* Tl<sub>2</sub>ICl (#166): ML-r²SCAN+rVV10 shifted to the HSE06 gap estimated onset–gap separation (E<sub>onset</sub> − E<sub>gap</sub>) 0.12 eV
* Gd<sub>5</sub>Co<sub>2</sub>O<sub>12</sub> (#1): ML-r²SCAN+U shifted to the HSE06 gap estimated onset–gap separation (E<sub>onset</sub> − E<sub>gap</sub>) 0.07 eV
* CoBi<sub>2</sub>TiO<sub>6</sub> (#146): ML-r²SCAN+U shifted to the HSE06 gap estimated onset–gap separation (E<sub>onset</sub> − E<sub>gap</sub>) 0.18 eV
* KBaF3 (Pm-3m): ML-r²SCAN shifted to the HSE06 gap estimated onset–gap separation (E<sub>onset</sub> − E<sub>gap</sub>) 0.35 eV
* Ba2GeS3F2 (Pnma): ML-r²SCAN shifted to the HSE06 gap estimated onset–gap separation (E<sub>onset</sub> − E<sub>gap</sub>) 0.16 eV
* C<sub>13</sub>H<sub>13</sub>BrOS (#4): ML-r²SCAN+rVV10 shifted to the HSE06 gap estimated onset–gap separation (E<sub>onset</sub> − E<sub>gap</sub>) 0.06 eV
* TbCu3Sc4O12 (Im-3): ML-r²SCAN+U shifted to the HSE06 gap (remark: 4f levels left out) estimated onset–gap separation (E<sub>onset</sub> − E<sub>gap</sub>) 0.07 eV
* Tl2CdSnBr6 (R-3): ML-r²SCAN+rVV10 shifted to the HSE06 gap estimated onset–gap separation (E<sub>onset</sub> − E<sub>gap</sub>) 0.52 eV
* RbBiSeTe (P-1): ML-r²SCAN+rVV10 shifted to the HSE06 gap estimated onset–gap separation (E<sub>onset</sub> − E<sub>gap</sub>) 0.23 eV
* RbHgAuS2 (Cmme): ML-r²SCAN+rVV10 shifted to the HSE06 gap estimated onset–gap separation (E<sub>onset</sub> − E<sub>gap</sub>) 0.43 eV
* SrCaFeSbO<sub>6</sub> (#2): ML-r²SCAN+U shifted to the HSE06 gap estimated onset–gap separation (E<sub>onset</sub> − E<sub>gap</sub>) 0.31 eV
* KLiV<sub>2</sub>O<sub>6</sub> (#15): ML-r²SCAN shifted to the HSE06 gap estimated onset–gap separation (E<sub>onset</sub> − E<sub>gap</sub>) 0.06 eV
* LaMg<sub>3</sub>Mn<sub>3</sub>Nb<sub>2</sub>O<sub>14</sub> (#1): ML-r²SCAN+U shifted to the HSE06 gap estimated onset–gap separation (E<sub>onset</sub> − E<sub>gap</sub>) 0.20 eV
* K<sub>4</sub>GaCu<sub>4</sub>Rh<sub>3</sub>F<sub>24</sub> (#4): ML-r²SCAN shifted to the HSE06 gap estimated onset–gap separation (E<sub>onset</sub> − E<sub>gap</sub>) 0.03 eV
* KMn<sub>4</sub>Tl<sub>3</sub>Cu<sub>2</sub>Ag<sub>6</sub>O<sub>32</sub> (#12): ML-r²SCAN+U shifted to the HSE06 gap estimated onset–gap separation (E<sub>onset</sub> − E<sub>gap</sub>) 0.14 eV
* LuPtF<sub>7</sub> (#14): ML-r²SCAN shifted to the HSE06 gap estimated onset–gap separation (E<sub>onset</sub> − E<sub>gap</sub>) 0.13 eV
* FeSi<sub>2</sub>P<sub>4</sub> (#8): ML-r²SCAN+rVV10 shifted to the HSE06 gap estimated onset–gap separation (E<sub>onset</sub> − E<sub>gap</sub>) 0.45 eV
* K2PdClF3 (Amm2): ML-r²SCAN shifted to the HSE06 gap estimated onset–gap separation (E<sub>onset</sub> − E<sub>gap</sub>) 1.08 eV
* RbSrI<sub>3</sub> (#82): ML-r²SCAN+rVV10 shifted to the HSE06 gap estimated onset–gap separation (E<sub>onset</sub> − E<sub>gap</sub>) 0.08 eV
* LaTl2I2Br3 (Pbcm): ML-r²SCAN+rVV10 shifted to the HSE06 gap estimated onset–gap separation (E<sub>onset</sub> − E<sub>gap</sub>) 0.27 eV
* Sr<sub>2</sub>V<sub>2</sub>O<sub>7</sub> (#2): ML-r²SCAN shifted to the HSE06 gap estimated onset–gap separation (E<sub>onset</sub> − E<sub>gap</sub>) 0.05 eV
* TbI<sub>2</sub>Cl (#63): ML-r²SCAN+rVV10 shifted to the HSE06 gap (remark: 4f levels left out) estimated onset–gap separation (E<sub>onset</sub> − E<sub>gap</sub>) 0.64 eV
* Ca<sub>2</sub>MgAs<sub>2</sub> (#72): ML-r²SCAN+rVV10 shifted to the HSE06 gap estimated onset–gap separation (E<sub>onset</sub> − E<sub>gap</sub>) 0.32 eV
* YBiTe<sub>3</sub> (#160): ML-r²SCAN+rVV10 shifted to the HSE06 gap estimated onset–gap separation (E<sub>onset</sub> − E<sub>gap</sub>) 0.10 eV
* C<sub>10</sub>H<sub>14</sub>Br<sub>2</sub>O<sub>3</sub> (#5): ML-r²SCAN+rVV10 shifted to the HSE06 gap estimated onset–gap separation (E<sub>onset</sub> − E<sub>gap</sub>) 0.08 eV
* FrIrI<sub>2</sub> (#63): ML-r²SCAN shifted to the HSE06 gap estimated onset–gap separation (E<sub>onset</sub> − E<sub>gap</sub>) 0.18 eV
* Rb<sub>4</sub>NpO<sub>2</sub>(BO<sub>4</sub>)<sub>2</sub> (#137): ML-r²SCAN shifted to the HSE06 gap estimated onset–gap separation (E<sub>onset</sub> − E<sub>gap</sub>) 0.81 eV
* Sc<sub>3</sub>CoO<sub>6</sub> (#36): ML-r²SCAN+U shifted to the HSE06 gap estimated onset–gap separation (E<sub>onset</sub> − E<sub>gap</sub>) 0.09 eV
* Ti<sub>2</sub>Ag<sub>3</sub>B<sub>9</sub>O<sub>19</sub> (#33): ML-r²SCAN shifted to the HSE06 gap estimated onset–gap separation (E<sub>onset</sub> − E<sub>gap</sub>) 0.07 eV
* Si6H10AgN3 (C2/c): ML-r²SCAN+rVV10 shifted to the HSE06 gap estimated onset–gap separation (E<sub>onset</sub> − E<sub>gap</sub>) 0.20 eV
* B<sub>2</sub>MgLiO<sub>6</sub> (#2): ML-r²SCAN shifted to the HSE06 gap estimated onset–gap separation (E<sub>onset</sub> − E<sub>gap</sub>) 0.07 eV
* Cs<sub>4</sub>CdMgSn<sub>2</sub> (#12): ML-r²SCAN shifted to the HSE06 gap estimated onset–gap separation (E<sub>onset</sub> − E<sub>gap</sub>) 0.33 eV